Estimates from a network trained on simulations for known or invented materials (not first-principles results):

formula; symmetry; method; long-wavelength Δn
NpHBr₆; C2/m, No. 12; ML-r2SCAN+rVV10 shifted to the HSE06 gap; 0.201
AuLa₂WO₆; R-3, No. 148; ML-r2SCAN+U shifted to the HSE06 gap; 0.156
C₂₄H₁₂Br₄O₈S₈; C2/m, No. 12; ML-r2SCAN+rVV10 shifted to the HSE06 gap; 0.87
SrLi₂Te₂; Pnma, No. 62; ML-r2SCAN+rVV10 shifted to the HSE06 gap; 0.0215
Ba₂SrMn₆P₆; I4/mmm, No. 139; ML-r2SCAN shifted to the HSE06 gap; 0.115
orthorhombic BiF₃; -; ML-r2SCAN+U shifted to the HSE06 gap; 0.0251
Ni₃Bi₄(PO₄)₆; P-1, No. 2; ML-r2SCAN+U shifted to the HSE06 gap; 0.041
Co₃Cu₇O₁₃I; R3c, No. 161; ML-r2SCAN+U shifted to the HSE06 gap; 0.097
NaBiSe2; R-3m; ML-r2SCAN+rVV10 shifted to the HSE06 gap; 0.264
SrLaGa3O7; Cmm2; ML-r2SCAN shifted to the HSE06 gap; 0.039
CsCe₂AsS₈; Cm, No. 8; ML-r2SCAN+rVV10 shifted to the HSE06 gap; 0.239
LiYbGeO4; Pnma; ML-r2SCAN shifted to the HSE06 gap; 0.029
MgI₂; P-3m1, No. 164; ML-r2SCAN+rVV10 shifted to the HSE06 gap; 0.0255
Fe₂CrV₃O₁₂; P-1, No. 2; ML-r2SCAN+U shifted to the HSE06 gap; 0.079
LiCdPO₄; Pna2₁, No. 33; ML-r2SCAN shifted to the HSE06 gap; 0.0123
Mg₄As₂S; I-42d, No. 122; ML-r2SCAN shifted to the HSE06 gap; 0.0127
GeW₂TeSe₄; P3, No. 143; ML-r2SCAN shifted to the HSE06 gap; 0.61
Cs₃K₂Cl₁₀; P312, No. 149; ML-r2SCAN+rVV10 shifted to the HSE06 gap; 0.52
SrY₂Pd₂O₇F₂; P-1, No. 2; ML-r2SCAN shifted to the HSE06 gap; 0.196
CsYTe3S2O14; Ama2; ML-r2SCAN shifted to the HSE06 gap; 0.077
Y3GaP2S8; Cmc21; ML-r2SCAN shifted to the HSE06 gap; 0.088
La₂CuHfO₆; C2/m, No. 12; ML-r2SCAN shifted to the HSE06 gap; 0.141
K6Rb2SrTcNi4H25; C2/m; ML-r2SCAN shifted to the HSE06 gap; 0.076
SrCa2(AsO4)2; P-1; ML-r2SCAN shifted to the HSE06 gap; 0.027
TiP₂S₇; Fddd, No. 70; ML-r2SCAN+rVV10 shifted to the HSE06 gap; 0.28
Tl₂LiZrCl₆; R3, No. 146; ML-r2SCAN+U shifted to the HSE06 gap; 0.0215
ThPoO; P4/nmm, No. 129; ML-r2SCAN+rVV10 shifted to the HSE06 gap; 0.36
NbWONI₄; P1, No. 1; ML-r2SCAN shifted to the HSE06 gap; 0.51
Rb₆Sr₃Be₄Zn₂O₁₂; P-4m2, No. 115; ML-r2SCAN shifted to the HSE06 gap; 0.0114
Ba₆Sb₅O₁₅; R32, No. 155; ML-r2SCAN+U shifted to the HSE06 gap; 0.080
K₂BrF₈; C2/m, No. 12; ML-r2SCAN shifted to the HSE06 gap; 0.236
NaIn(IO₃)₄; P2₁/c, No. 14; ML-r2SCAN+rVV10 shifted to the HSE06 gap; 0.108